Estimated by a model fitted to DFT

With estimated r2SCAN, we obtain for the +1 state of vacancy-assisted Ru on Si sites (with V_Si) in 4H-SiC an activation energy for migration of 5.07 eV.

With estimated HSE06, we obtain for F_int, q = -1 in anatase TiO2 a migration barrier of 0.53 eV.

Calculations on Mn atom at an interstitial site in charge state +1 in polar orthorhombic HfO2 with estimated HSE06 yield a migration energy of 2.43 eV.